ML estimates for materials that may not exist (not first-principles results)

Calculations on dicobalt silicide (001) (Pnma) with a ruthenium dioxide (110) (P42/mnm) overlayer with ML-r²SCAN+rVV10 (remark: this method failed a lab check) yield a work of separation of 2.69 J/m².
With ML-DFT-HSE06, we obtain for Hf2MnSnCO8 [P-1] an estimated band gap of 3.85 eV.
With ML-r²SCAN+rVV10, we obtain for the SnBr2 bilayer (remark: this method failed a lab check) a work of separation of 0.208 J/m².
With ML-DFT-HSE06, we obtain for Si0.4S0.27Se0.2Sb0.13 glass (remark: a learned potential made the glass) an estimated gap without tail states of 2.22 eV.
With ML-r²SCAN with HSE06 band edges, we obtain for Cl on O's site in AgCu3O2 [R-3m] (remark: further charges may be stable) a transition level above valence band (+1/0) of 1.15 eV.
With ML-DD-r²SCANH with spin-orbit coupling, we obtain for CaWON2 [Pmc21] an estimated band gap of 2.05 eV.
With ML-HSE06 + SOC, we obtain for GaAs0.8125Sb0.1875/AlAs on In0.125Al0.875As(001) (remark: this method failed a lab check) an electron barrier from the first layer into the second of 0.17 eV.
With ML-r²SCAN on a learned potential's paths, we obtain for migration of the copper vacancy in Na2Cu2PoO6 [C2/m] (ion charge: 2, path: the easiest) a migration barrier of 1.38 eV.
With ML-r²SCAN+rVV10 with HSE06 band edges, we obtain for monolayer SnSe2 on Sb(01-12) (remark: this method failed a lab check) an electron barrier of 0.13 eV.
With ML-r²SCAN+rVV10 with HSE06 band edges, we obtain for carbon (111) (Fd-3m) deposited on Cs2Se3 (010) (Cmc21) a valence offset (film less substrate) of -0.96 eV.
Calculations on ordered Mg0.5Zn0.5Cl2 [P21/c] with ML-r²SCAN+rVV10 yield a mean electron effective mass of 0.46 m_e.
With ML-r²SCAN+rVV10 with HSE06 band edges, we obtain for sulfur on the aluminum site (S(Al)) in Rb3AlS3 [C2/m] (remark: further charges may be stable) a transition level above valence band (+1/0) of 1.02 eV.
With ML-r²SCAN+rVV10 with HSE06 band edges, we obtain for monolayer PtSe2 on VN(100) (remark: this method failed a lab check) an electron barrier of 0.52 eV.
With ML-r²SCAN+rVV10, we obtain for Ba2HfS4 (001) (I4/mmm) with a ditungsten carbide (010) (Pbcn) overlayer (remark: this method failed a lab check) a work of separation of 1.69 J/m².
With ML-r²SCAN with HSE06 band edges, we obtain for Mo on Zn's site in ZnMo2O7 [R-3] (remark: further charges may be stable) a transition level above valence band (+1/0) of 3.94 eV.
Calculations on CsNdS2 [R-3m] with ML-DFT-HSE06 (remark: 4f levels left out) yield an estimated band gap of 2.98 eV.